This document contains no calculations or measurements, only machine-learned estimates of what each named method would give. Some random noise has been added.

Result for a single beryllium atom replacing Si at the junction of Ti2Ga3 and Si (111) (remark: an idealized interface), ML-estimated DFT-r2SCAN level, segregation energy: about -2.0 eV.
Using ML-estimated DFT-r2SCAN, we find that the solute segregation energy (energy with the dopant at its preferred interface site less that with it in the semiconductor) for the ZrGe/Si (100) interface with substitutional germanium on the Si site (remark: an idealized interface) is 0.1 eV.
For manganese at an interstitial site in the interfacial region of a-Sc0.9Si0.1O1.55/Ge (100) (remark: an idealized interface; a learned potential made the glass), we find the ML-estimated DFT-r2SCAN segregation energy per atom (most stable interface position minus a position inside the semiconductor) to be -1.1 eV.
For a system consisting of substitutional phosphorus on the Si site at the interface that Si (100) forms with NbCrN (remark: an idealized interface), the ML-estimated DFT-r2SCAN segregation energy (minimum dopant energy over interface sites minus its energy within the semiconductor) is -1.0 eV.
Modelling the YSb/Si (111) interface with the C_i defect (remark: an idealized interface) with ML-estimated DFT-r2SCAN, one finds that the interface segregation energy (referenced to the dopant inside the semiconductor, negative if the best interface site attracts it) is -3.4 eV.
The short answer is that the ML-estimated DFT-r2SCAN interfacial dopant segregation energy for Er2Pt (relaxed from COD 1524412) on SiGe (110) with an extra sodium atom between lattice sites at the interface (remark: an idealized interface) is -0.6 eV.
The ML-estimated DFT-r2SCAN prediction for the dopant segregation energy (best interface site relative to the semiconductor interior, negative if the interface is preferred) of a single vanadium interstitial where NbSi2 (CrSi2 type) meets SiGe (100) (remark: an idealized interface) is about -2.37 eV.
For an interface between TiN and Si (110) containing arsenic on the Si sublattice (remark: an idealized interface), the interfacial dopant segregation energy expected from ML-estimated DFT-r2SCAN is -1.17 eV.
ML-estimated DFT-r2SCAN minimum segregation energy (interface minus semiconductor interior, at the most favourable site) for an interface between ScGe and Si (100) containing selenium on the Si sublattice (remark: an idealized interface): about -3.6 eV.
For the segregation energy (best interface site versus semiconductor bulk, negative values favour pile-up) for an interstitial tantalum atom at the a-Ga0.9Al0.1O1.5/Si (100) interface (remark: an idealized interface; a learned potential made the glass), the ML-estimated DFT-r2SCAN value is -4.0 eV.
The interface segregation energy (lowest-energy interface site minus semiconductor bulk site) obtained with ML-estimated DFT-r2SCAN for the chromium interstitial at the interface that SiGe (100) forms with Pb (fcc) (remark: an idealized interface) is about -0.8 eV.
